ML-r2SCAN+U shifted to the HSE06 gap predicts that BaCo(CO3)2 in P-1 has an Abbe number V_d of 53.4. ML-r2SCAN meta-GGA predicts that Ca₃Pt₂Zn₄ in No. 12 has a best-axis ρλ of 12.7 ×10⁻¹⁶ Ω m². ML-r2SCAN meta-GGA gives Pt4La2Bi3 in C2/m a lowest plasmon energy of 12.1 eV. ML-r2SCAN meta-GGA gives MgNiPdIn in No. 216 a Weiss temperature θ_W of 91 K. ML-r2SCAN+U shifted to the HSE06 gap predicts that CoHf₄(PO₄)₆ in No. 148 has a long-wavelength birefringence of 0.0063. ML-r2SCAN+U predicts that CrHfAsO₆ in No. 163 (calculated at 300 K) has a median lifetime of heat-carrying phonons of 18.1 ps. ML-r2SCAN meta-GGA gives Y₃Si₆N₁₁ in No. 100 an abs(d_h) of 7.14 pC/N. ML-r2SCAN+rVV10 gives Ta₇H₅N₃O₆ in No. 2 a ρ of 10.5 g/cc. ML-r2SCAN meta-GGA predicts that La4Ag3Sn in Pmm2 has an Im(ε) at 633 nm of 13.8. ML-r2SCAN meta-GGA predicts that LaPdTe in P63mc has a longitudinal sound velocity v_L of 3.67 km s⁻¹. ML-HSE06 hybrid DFT predicts that the (100) facet of Ni₂YNbO₆ in No. 225 (from the bulk band edges) has a CBM depth below vacuum of 2.43 eV. ML-r2SCAN+rVV10 shifted to the HSE06 gap gives Zn(NO3)2 in P21/c a refractive-index anisotropy at 589 nm of 0.192.